Estimates from a network trained on simulations for materials that may not exist (not first-principles results):

1. orthorhombic NGaSi (1 1 0) (Cmcm, orthorhombic): an ML model of the study of adsorption in HSE06 (starting from r²SCAN+rVV10's structures) adsorption energy E_ads of O at the HSE06 level -0.02 eV
2. tetragonal Ta7InAs2 (1 1 2) (I-4m2, tetragonal): ML-r2SCAN meta-GGA r²SCAN adsorption energy of OOH 1.74 eV
3. trigonal RhMn3 (0001) (P3m1, trigonal): ML-RPBE DFT (RPBE) adsorption energy for N* -0.82 eV
4. Rh3OS3 (R-3), (10-11) surface: ML-RPBE DFT (RPBE) adsorption energy for H* -0.43 eV